Estimated by a model fitted to DFT

Task: estimate the ML-predicted HSE06 result for the Ag_Hf-O_i complex in monoclinic HfO2 (remark: shallow levels aren't counted).
Answer: transition level above valence band (0/-1) 1.22 eV

Task: estimate the ML-predicted HSE06 result for an interstitial K atom as a nearest neighbour of an extra H atom between lattice sites in α-quartz SiO2 (P3221) (remark: shallow levels aren't counted).
Answer: E(+2/0) − E_VBM 3.71 eV

Q: What does estimated r2SCAN give for substitutional Zn on the Si sublattice diffusing with a Si vacancy in charge state -4 in SiC (4H)?
A: The migration energy is 3.53 eV.

Task: estimate the ML-estimated HSE06 result for the S_Si-F_i complex in zinc-blende SiGe (an ordered alloy) (remark: shallow levels aren't counted).
Answer: transition level above valence band (0/-1) 0.89 eV

Q: What does estimated HSE06 give for the C_N-Mn_i pair in wurtzite GaN (P63mc)?
A: The stabilization energy of the pair in C_N(-1) + Mn_i(0) → C_N–Mn_i(-1) is 0.32 eV.

Task: estimate the ML-HSE06 result for the Mo-on-Zn substitution directly beside interstitial Mn in wurtzite ZnO.
Answer: binding energy (positive if they attract) (Fermi level at the conduction band's bottom) 0.74 eV

Task: estimate the estimated HSE06 result for one O atom in an interstitial position as a nearest neighbour of Lu at a site normally held by Si in silicon.
Answer: binding energy evaluated at the valence band's top 1.06 eV

Task: estimate the ML-HSE06 result for the O_i defect next to one Sr atom in place of a host Zn atom in ZnTe (F-43m).
Answer: binding energy with the Fermi level at mid-gap 0.29 eV

Q: What does ML-estimated HSE06 give for a La_Sc substitution beside Ge on the Sc site in bixbyite Sc2O3 (remark: shallow levels aren't counted)?
A: The (+1/-1) level measured from the valence band maximum is 4.02 eV.

Task: estimate the estimated r2SCAN result for vacancy-assisted Te on Co sites (with V_Co) in CoSi2 (fluorite-type).
Answer: hopping barrier for long-range diffusion 3.1 eV

Task: estimate the ML-HSE06 result for Zn occupying one Sn site next to Re occupying one Sn site in cassiterite (SnO2).
Answer: binding energy (positive if they attract) (Re_Sn(+3) + Zn_Sn(-1) → Re_Sn–Zn_Sn(+2)) 1.9 eV

Task: estimate the estimated HSE06 result for a single K interstitial directly beside substitutional Sn on the C site in diamond.
Answer: binding energy (positive if they attract) (Sn_C(0) + K_i(+1) + 2 e⁻ → Sn_C–K_i(-1)) 0.3 eV

Task: estimate the estimated HSE06 result for interstitial Ga beside Se substituting for O in monoclinic Ga2O3.
Answer: fixed-charge binding energy (q = +5) -1.06 eV

Q: What does ML-estimated HSE06 give for Ta substituting for Zn next to an extra, interstitial N atom in InGaZnO4 (P2/m) (an ordered alloy) (remark: shallow levels aren't counted)?
A: The transition level above valence band (+4/+3) is 0.55 eV.

Q: What does surrogate HSE06 give for interstitial N in the first coordination shell of substitutional Sn on the Al site in α-Al2O3 (R-3c) (remark: shallow levels aren't counted)?
A: The transition level for 0/-2 relative to the VBM is 6.23 eV.

Q: What does ML-estimated HSE06 give for Li occupying one B site and Ba occupying one B site on neighbouring sites in cubic BN (remark: shallow levels aren't counted)?
A: The ε(0/-1) above the valence band maximum is 1.55 eV.

Task: estimate the estimated r2SCAN result for P on interstitial sites in charge state +5 in Y2O3 (Ia-3) (bixbyite).
Answer: diffusion barrier 2.7 eV

Task: estimate the estimated HSE06 result for one N atom in place of a host O atom adjacent to the Ca-on-Mg substitution in B1 MgO.
Answer: binding energy associated with Ca_Mg(0) + N_O(+1) → Ca_Mg–N_O(+1) 0.11 eV

Task: estimate the ML-predicted HSE06 result for an extra Cu atom between lattice sites and a single Ni atom replacing La on neighbouring sites in rhombohedral LaAlO3 (remark: shallow levels aren't counted).
Answer: +1/0 transition level relative to the CBM (downward) 2.85 eV

Q: What does ML-HSE06 give for a complex of Nb at a Ca site and a F interstitial in cubic CaF2 (remark: shallow levels aren't counted)?
A: The transition level above valence band (-1/-2) is 9.04 eV.

Q: What does ML-predicted HSE06 give for the C_Sn-Cl_i pair in alpha-SnO (P4/nmm)?
A: The binding energy for C_Sn(0) + Cl_i(+1) → C_Sn–Cl_i(+1) is 1.41 eV.

Q: What does ML-HSE06 give for an extra Mn atom between lattice sites next to Ag on the Zn sublattice in zinc-blende ZnS?
A: The binding energy for Ag_Zn(-1) + Mn_i(+2) → Ag_Zn–Mn_i(+1) is 1.29 eV.

Q: What does ML-predicted HSE06 give for a single Mn interstitial in the first coordination shell of the O_P substitutional defect in zinc-blende InP?
A: The binding energy (positive if they attract) (between neutral defects) is 0.75 eV.

Task: estimate the ML-HSE06 result for beryllium at a lanthanum site paired with scandium on the lanthanum site in hexagonal La2O3 (remark: shallow levels aren't counted).
Answer: thermodynamic +2/+1 level above the valence band 0.65 eV